According to ML-r²SCAN+U, Ca3Co2O7 (Cmc21) has a highest phonon frequency of 712 cm-1.
According to ML-r2SCAN, Mg6Ta8AgPt (Pmmm) has a reflectance (633 nm) of 61.4 %.
According to ML-r2SCAN, the vanadium aluminum antimonide V2AlSb (C2) has a states at Fermi level with spin-orbit coupling of 0.351 per eV per atom.
According to ML-r2SCAN, CdAl4P4S (R3m) has an electron polaron binding of 24 meV.
At the ML-r²SCAN+rVV10 level, the lithium plutonium chloride LiPuCl6 (P-31m) shows a hole density of states mass of 5.8 m_e.
At the ML-r2SCAN level, V2Fe2SiGe2Au (P4_2/mmc) shows a sunlight absorbed by an opaque piece of 43.4 %.
According to ML-r2SCAN, La6Th2Mn2C3 (P4/mmm) has a density of 6.94 g/cm³.
At the ML-r²SCAN+rVV10 level, amorphous Ga27As6Se67 (remark: a learned potential made the glass) shows a mean bond length of 2.426 Å.
According to ML-HSE06, Ce(OH)2Cl (P2_1/m) has a reflectance below the gap of 0.080.
At the ML-r2SCAN level, Sr4Si3O10 (I4/mmm) shows a hole mass (in the ab plane) of 1.44 m_e.
At the ML-r²SCAN+rVV10 level, the nickel fluoride NiF6 (P-1) shows a hole density of states mass of 11.7 m_e.
At the ML-r2SCAN level, the barium platinum oxide Ba6PtO5 (C2/m) shows a distance to the next valence band of 0.053 eV.
At the ML-r²SCAN+rVV10 level, the La-Rh compound LaRh2 (I4_1/amd) shows a cohesive energy of 5.91 eV/atom.
At the ML-r²SCAN+rVV10 level, RbCrP2S7 (P-1) (at 300 kelvin) shows a median free path (heat carriers) of 5.1 nm.
According to ML-r2SCAN, Ca2Mg6Ir6S9O12 (I-43m) has a universal anisotropy index of 0.69.
According to ML-r2SCAN, the nickel germanide Ni5Ge4 (Cmcm) has a size of the spin polarisation at Fermi level of 3.1 %.
At the ML-r²SCAN+rVV10 level, NdNiBN (P4/nmm) shows a cohesive energy of 6.20 eV/atom.
At the ML-HSE06 level, Co(NH3)2I2 (C2/m) shows an electronic polarisability of 17.7 Å³ per formula unit.
According to ML-r²SCAN+U shifted to the HSE06 gap, the gallium molybdenum fluoride GaMoF6 (P222_1) has a predicted onset above band gap of 0.529 eV.
At the ML-r²SCAN+U level, MnTi2(CrO4)3 (R-3c) shows a hole mass (in the ab plane) of 4.6 m_e.
According to ML-r2SCAN, the bismuth gallium oxide Bi3Ga5O12 (Ia-3d) (at 300 kelvin) has a frequency below which heat is carried (90%) of 226 cm-1.
At the ML-r²SCAN+rVV10 level, the Tm-Y-Rh compound TmYRh2 (R3m) shows a colour CIELAB (L*) of 76.6.
According to ML-r²SCAN shifted to the HSE06 gap with spin–orbit coupling, Li4Y3AsS8 (R-3m) has a birefringence at 589 nm of 0.27.
At the ML-r2SCAN level, the molybdenum indium germanide MoInGe (P222_1) shows a resistivity times mean free path of 24.8 ×10⁻¹⁶ Ω m².